Estimated by a model fitted to DFT

Crystal & Theory & Separation work [J/m²] \\
\hline
cubic ZrOS(110)/cubic PbS(110) interface & surrogate r2SCAN+rVV10 & 1.03 \\
Fd-3m PrMg2(110) on Fm-3m CoSi2(110) & surrogate r2SCAN+rVV10 & 2.95 \\